ML estimates for possibly hypothetical materials:

| Crystal | Space group | Theory | Result |
|---|---|---|---|
| HRb3Te | Pm-3m, no. 221 | ML-r²SCAN+rVV10 | volumetric mass density 3.75 g/cm3 |
| CsO8P2Ta | P-3, no. 147 | ML-HSE06 | n 1.627 |
| Ca21NbCu11Sn7 intermetallic | C2/m, no. 12 | ML-r²SCAN | minimum Drude plasma frequency over polarization directions 1.17 eV |
| Cs2KBi intermetallic | P2_1/m, no. 11 | ML-r²SCAN+SOC | conduction-band spin-splitting coefficient α 0.0000 eV Å |